YP (yttrium monophosphide) [Fm-3m, cubic], (100) facet by ML-PBEsol → work function 4.10 eV
Mn3MoN4 [P-43m], (221) surface by ML-r2SCAN → ionization potential 3.94 eV
B14H18N2O3S [P-1] by ML-r2SCAN+rVV10 → energy of formation -0.36 eV per atom
largely disordered Cd3Al on amorphous Al2O3 by ML-r2SCAN (remark: a learned potential made the glass; this method failed a lab check) → effective work function 3.78 eV
Hf5Co4Zn [P4/mmm] by ML-r2SCAN → plasma frequency 3.07 eV
Ag3GaSi5 [P3m1, trigonal] by ML-r2SCAN → estimated band gap 0.00 eV
AgIn5Se8 [P-42m], interstitial H by ML-HSE06 (remark: further charges may be stable) → transition level above valence band (+1/0) 1.17 eV
amorphous SiO2/HfO2 with an oxide layer of 75% Pa and 25% B by ML-r2SCAN (remark: a learned potential made the glass; this method failed a lab check; the HfO2 is largely crystalline) → threshold shift -0.235 V
TcBr3 homobilayer by ML-r2SCAN+rVV10 (remark: this method failed a lab check) → work of separation 0.226 J/m²
BaCuSnSe3 [Pc] by ML-r2SCAN → estimated band gap 0.13 eV
(311)-oriented Ca4Sm6Pd3C3 surface [Fmmm, orthorhombic] by ML-r2SCAN → surface energy 0.83 J/m²
CuCdAlS3 [Cm], (010) surface by an ML model of the study of adsorption in HSE06+D4 (starting from r2SCAN's structures) → adsorption energy of F by HSE06+D4 -0.11 eV